ML-HSE gives the Sr2Ge3S8 (10-1) surface (C2/m) (from the bulk band edges) a VBM depth below vacuum of 6.3 eV.
ML-r2SCAN+U predicts that the BaMn2O9Si2 (010) surface (P21/m) (from the bulk band edges) has a VBM depth below vacuum of 6.8 eV.
ML-HSE gives the BiLiFr2Br6 (210) surface (Fm-3m) (from the bulk band edges) a VBM depth below vacuum of 6.5 eV.
ML-r²SCAN gives the high-temperature tetragonal NbPO5 (001) surface (from the bulk band edges) a VBM depth below vacuum of 8.8 eV.